Machine-learning estimates for real and hypothetical materials.

Calculations on Er3BBi [Cmmm, No. 65] with ML-r2SCAN+rVV10 yield a plasma frequency of 2.5 eV.

Calculations on the PbHfO3/LaAlO3 interface grown on YInO3(001) with an ML model of a dielectric-dependent hybrid+SOC (remark: this method failed a lab check) yield an electron barrier from the first layer into the second of 1.2 eV.